Rough figures, taken from calculations and perturbed at random

According to approximate hybrid DFT (HSE06), a pair made of N on a lattice site and Au on a lattice site in diamond cubic elemental silicon has a (0/-) defect level above the top of the valence band of 0.57 eV.

At the approximate hybrid DFT (HSE06) level, a pair made of N replacing O and Ga replacing Si in α-quartz silicon(IV) oxide in P3_221 (remark: the host may rearrange around Ga_Si–N_O(+3); Ga_Si–N_O(+3) may not be converged) shows a (3+/+) defect level above the top of the valence band of 0.98 eV.